A fitted model's guesses for known or invented materials (not first-principles results).

Calculations on In₀.₆₂₅Al₀.₃₇₅P/Si, pseudomorphic on Si(110) with ML-HSE06+SOC (remark: this method failed a lab check) yield a ΔEc (Si relative to In₀.₆₂₅Al₀.₃₇₅P) of 0.0 eV. With an ML model of a learned potential, we obtain for amorphous SiSbSe (atomic ratio Si:Sb:Se = 68:9:23) a mass density (ρ) of 3.8 g/cc. Calculations on a (101̄2)-oriented surface of Ti₃NiZnCaO₉ (No. 143) with an ML model of the study of adsorption in HSE06+D4 (starting from r²SCAN's structures) yield a hydrogen adsorption energy E_ads at the HSE06-D4 level of 0.1 eV. Calculations on C₅H₉N₉O₂S (No. 2) with ML-r²SCAN yield a me* of 9 mₑ. With ML-PBEsol+U, we obtain for WSr₂O₄S (No. 2) a static εr of 12. Calculations on In₀.₃₇₅Ga₀.₆₂₅As/AlSb, pseudomorphic on AlAs₀.₂₅Sb₀.₇₅(001) with ML-HSE06+SOC (remark: this method failed a lab check) yield a ΔEc (AlSb relative to In₀.₃₇₅Ga₀.₆₂₅As) of 1.2 eV. With ML-r²SCAN, we obtain for a (150)-oriented surface of Ti₃As (No. 82) a surface formation energy of 1.9 J/m². Calculations on In0.125Ga0.875As0.8125Sb0.1875/In0.25Al0.375Ga0.375Sb on In0.25Al0.75Sb(001) with ML-HSE06+SOC (remark: this method failed a lab check) yield a ΔEc (In₀.₂₅Al₀.₃₇₅Ga₀.₃₇₅Sb relative to In₀.₁₂₅Ga₀.₈₇₅As₀.₈₁₂₅Sb₀.₁₈₇₅) of 1.1 eV. Calculations on Mg hopping between interstitial positions in HfMgS₃ (No. 161) (ion charge: 2, path: the easiest) with ML-HSE06 on a learned potential's paths yield a migration energy of 1.4 eV. Calculations on IrFeO₃ (No. 194) with ML-HSE yield a predicted electronic band gap of 1.2 eV. With ML-r²SCAN+rVV10, we obtain for orthorhombic Ir₂Si(010) on top of cubic GaN(110) (remark: this method failed a lab check) a W_sep of 2.6 J/m². With ML-r²SCAN+rVV10, we obtain for Mg3ZnSn2Se8 (C2/m) a shear modulus of elasticity of 28 GPa. With ML-HSE, we obtain for a Cu-site vacancy in AlCdCuTe₃ (No. 8) (remark: further charges may be stable) a (0/-) charge transition level above the VBM of 0.1 eV. With ML-r²SCAN, we obtain for a (010)-oriented surface of MnCo₂Ge (No. 44) a WF of 4.6 eV. Calculations on a monoclinic HfO₂(101̄)/cubic RbBr(100) heterostructure with ML-r²SCAN+rVV10 with HSE06 band edges yield a ΔEv (HfO₂ relative to RbBr) of 0.1 eV. Calculations on In₀.₀₆₂₅Al₀.₇₅Ga₀.₁₈₇₅Sb/Al₀.₄₃₇₅Ga₀.₅₆₂₅Sb, pseudomorphic on In₀.₅Al₀.₅Sb(110) with ML-HSE06+SOC (remark: this method failed a lab check) yield a ΔEc (Al₀.₄₃₇₅Ga₀.₅₆₂₅Sb relative to In₀.₀₆₂₅Al₀.₇₅Ga₀.₁₈₇₅Sb) of -0.4 eV. Calculations on monoclinic HfO₂(111̄) on top of rhombohedral Ni₃C(101̄4) with ML-r²SCAN+rVV10 (remark: this method failed a lab check) yield a W_sep of 2.0 J/m². Calculations on a (100)-oriented surface of Cs₂Si₂Se₅ (No. 15) with ML-r²SCAN+rVV10 yield a surface formation energy of 0.2 J/m². With ML-r²SCAN+U, we obtain for NaFe11AsO5F20 (P-1) an enthalpy of formation of -2.3 eV atom⁻¹. Calculations on HfPt₃/GaSb(110) with ML-r²SCAN with HSE06 band edges (remark: this method failed a lab check) yield an n-type SBH of 0.4 eV. With ML-r²SCAN, we obtain for Ga₁₁ScCu₈Rb₄O₂₄ (No. 10) a shear modulus of elasticity of 57 GPa. Calculations on a Fe atom occupying a Li lattice site in LiSi₂N₃ (No. 36) with ML-r²SCAN with HSE06 band edges (remark: further charges may be stable) yield a (0/-) charge transition level above the VBM of 5.2 eV. Calculations on an O self-interstitial in GaCuOSe (No. 6) (under the most favorable growth conditions for the defect) with ML-r²SCAN with HSE06 band edges (remark: further charges may be stable) yield a formation energy ΔEf with the Fermi level at the center of the bandgap of 1.1 eV. With ML-r²SCAN, we obtain for Rh₃NiTc₂Ti₂Hf₆ (No. 123) a predicted electronic band gap of 0.0 eV. With ML-r²SCAN, we obtain for amorphous SiO₂/HfO₂ with a mixed-oxide dipole layer (75% Rb, 25% Ca) (remark: a learned potential made the glass; this method failed a lab check; the HfO2 is largely crystalline) a threshold voltage shift ΔVth of -1.92 V. Calculations on K₃B₁₂H₁₂I (No. 166) with ML-r²SCAN yield a me* of 0.4 mₑ. With ML-r²SCAN, we obtain for NiBO₃ (No. 63) a predicted electronic band gap of 0.0 eV. Calculations on Hg₀.₆₈₇₅Cd₀.₃₁₂₅Te/MgSe₀.₇₅Te₀.₂₅, pseudomorphic on CdTe(110) with ML-HSE06+SOC (remark: this method failed a lab check) yield a ΔEv (Hg₀.₆₈₇₅Cd₀.₃₁₂₅Te relative to MgSe₀.₇₅Te₀.₂₅) of 1.1 eV. With ML-r²SCAN+U+rVV10 and HSE06, we obtain for FeN₂O₄·2H₂O (No. 15) a static εr of 5.3. With ML-r²SCAN, we obtain for a neutral Tb-site vacancy in Al₄FeTb (No. 11) (in the terbium-rich limit) a formation enthalpy of 3.2 eV. Calculations on Ni(111) in contact with PbO(001) with ML-r²SCAN+rVV10 with HSE06 band edges yield an n-type SBH of 0.7 eV. Calculations on Mo in dilute solid solution in beta-W with ML-r²SCAN yield an enthalpy of solution from the pure element of 0.0 eV.